ML estimates for known or invented materials (not simulated directly).

Mg6AlSn (Amm2) was studied in ML-r2SCAN, where its intraband plasma frequency equals 6.17 eV.
Within ML-r2SCAN, AgLa6SnZn2 (C2/c) is found to have a formation enthalpy of -0.34 eV atom⁻¹.
silicon diselenide (110) grown on P2AsS2(20-1) (C2/m) was studied in ML-r2SCAN+rVV10 with HSE06 band edges, where its ΔE_v (SiSe2 relative to P2AsS2) equals -1.19 eV.
Al8Cd3In4Se9 (P2/c) was studied in ML-r2SCAN+rVV10, where its formation enthalpy equals -0.61 eV atom⁻¹.
the Si0.34375Ge0.65625/Si0.0625Ge0.9375 interface, coherently strained to (001)-oriented Si0.25Ge0.75 was studied in ML-HSE06 + SOC (remark: this method failed a lab check), where its ΔE_v (Si0.34375Ge0.65625 relative to Si0.0625Ge0.9375) equals -0.26 eV.
Within ML-r2SCAN, Nb3In on Si(001) is found to have an interfacial energy γ of 0.27 J m⁻².
amorphous Ga41Ti27Si19B13 oxide was studied in ML-r2SCAN with HSE06's shift (remark: a learned potential made the glass; this method failed a lab check), where its predicted Tauc band gap equals 4.48 eV.
Within ML-r2SCAN, amorphous Hf38Si32Zr20Al10 oxide (remark: a learned potential made the glass) is found to have a low-frequency dielectric constant of 12.3.